# Values estimated by a neural network for real and hypothetical materials (not simulated directly)

| formula | space group | system | theory | result |
|---|---|---|---|---|
| Ho2SiO4Se | Pbcm | at 300 K | ML-DFT (r2SCAN) | isotopically pure lattice thermal conductivity 2.9 W/(m K) |
| BaCo2S3 | No. 63 | T = 300 K | ML-DFT (r2SCAN) | isotopically pure lattice thermal conductivity 1.3 W/(m K) |
| TlMgAsO4 | No. 15 | T = 300 K | ML-DFT (r2SCAN) | isotopically pure lattice thermal conductivity 1.3 W/(m K) |
| NdSc3Hf4O14 | No. 166 | temperature: 300 | ML-DFT (r2SCAN) | mean lattice thermal conductivity with one isotope of each element at 300 K by the Boltzmann equation in r2SCAN 1.6 W/(m K) |
| Ca15La2V9CoNiO42 | No. 2 | T = 300 K | ML-r²SCAN+U | isotopically pure lattice thermal conductivity 2.2 W/(m K) |
| Ag2ZnTeSe4 | No. 121 | T = 300 K | ML-DFT (r2SCAN) | isotopically pure lattice thermal conductivity 0.5 W/(m K) |
| Sn3TiO5 | No. 4 | T = 300 K | ML-DFT (r2SCAN) | isotopically pure lattice thermal conductivity 1.5 W/(m K) |
| FeCoSnO4 | No. 74 | T = 300 K | ML-r²SCAN+U | isotopically pure lattice thermal conductivity 16 W/(m K) |
| Sc2O2Se | No. 194 | - | ML-DFT (r2SCAN) | mean lattice thermal conductivity with one isotope of each element at 300 K by the Boltzmann equation in r2SCAN 14 W/(m K) |
| CaGaB3O7 | No. 67 | T = 300 K | ML-DFT (r2SCAN) | isotopically pure lattice thermal conductivity 8 W/(m K) |
| Ba2YNbO6 | P21/c | at 300 K | ML-DFT (r2SCAN) | isotopically pure lattice thermal conductivity 2.0 W/(m K) |
| Ca3N2 | No. 167 | T = 300 K | ML-DFT (r2SCAN) | isotopically pure lattice thermal conductivity 8 W/(m K) |
| LaAuO3 | No. 62 | - | ML-DFT (r2SCAN) | mean lattice thermal conductivity with one isotope of each element at 300 K by the Boltzmann equation in r2SCAN 7 W/(m K) |
| Hg3Ga2S6 | No. 146 | temperature: 300 | ML-r²SCAN+rVV10 | mean lattice thermal conductivity with one isotope of each element at 300 K by the Boltzmann equation in r2SCAN 0.6 W/(m K) |
| ordered Ac2Si0.5Sn0.5S5 | No. 141 | T = 300 K | ML-DFT (r2SCAN) | isotopically pure lattice thermal conductivity 1.3 W/(m K) |
| ordered K1.5Na0.5TiO3 | No. 15 | T = 300 K | ML-DFT (r2SCAN) | isotopically pure lattice thermal conductivity 2.0 W/(m K) |
| KMgAs | No. 129 | T = 300 K | ML-r²SCAN+rVV10 | isotopically pure lattice thermal conductivity 5 W/(m K) |
| LaScInS4 | No. 44 | - | ML-DFT (r2SCAN) | mean lattice thermal conductivity with one isotope of each element at 300 K by the Boltzmann equation in r2SCAN 1.6 W/(m K) |
| NaSbI4 | P2/c | temperature: 300 | ML-r²SCAN+rVV10 | mean lattice thermal conductivity with one isotope of each element at 300 K by the Boltzmann equation in r2SCAN 0.5 W/(m K) |
| CuNb(SO4)2 | No. 11 | T = 300 K | ML-DFT (r2SCAN) | isotopically pure lattice thermal conductivity 1.7 W/(m K) |
| NaCN | No. 186 | T = 300 K | ML-r²SCAN+rVV10 | isotopically pure lattice thermal conductivity 4 W/(m K) |
| Sc2P3N7 | No. 113 | temperature: 300 | ML-DFT (r2SCAN) | mean lattice thermal conductivity with one isotope of each element at 300 K by the Boltzmann equation in r2SCAN 9 W/(m K) |
| MgVCdPO7 | No. 55 | T = 300 K | ML-DFT (r2SCAN) | isotopically pure lattice thermal conductivity 2.4 W/(m K) |
| SbS2 | No. 14 | T = 300 K | ML-r²SCAN+rVV10 | isotopically pure lattice thermal conductivity 1.3 W/(m K) |
| K4HfCu4Te2S4 | F-43m | - | ML-DFT (r2SCAN) | mean lattice thermal conductivity with one isotope of each element at 300 K by the Boltzmann equation in r2SCAN 0.6 W/(m K) |
| KAuZrSeN2 | No. 11 | T = 300 K | ML-DFT (r2SCAN) | isotopically pure lattice thermal conductivity 3.0 W/(m K) |
| FrZnAlH6 | No. 4 | - | ML-r²SCAN+rVV10 | mean lattice thermal conductivity with one isotope of each element at 300 K by the Boltzmann equation in r2SCAN 1.3 W/(m K) |
| Zn2C3 | No. 9 | - | ML-DFT (r2SCAN) | mean lattice thermal conductivity with one isotope of each element at 300 K by the Boltzmann equation in r2SCAN 10 W/(m K) |
| HgZnTe2 | Pna21 | at 300 K | ML-r²SCAN+rVV10 | isotopically pure lattice thermal conductivity 0.9 W/(m K) |
| Rb8Te7SeO28 | P1 | at 300 K | ML-DFT (r2SCAN) | isotopically pure lattice thermal conductivity 0.6 W/(m K) |
| Sm2Ge2O7 | P21/c | at 300 K | ML-DFT (r2SCAN) | isotopically pure lattice thermal conductivity 2.4 W/(m K) |
| EuBr2 | No. 62 | T = 300 K | ML-r²SCAN+rVV10 | isotopically pure lattice thermal conductivity 0.8 W/(m K) |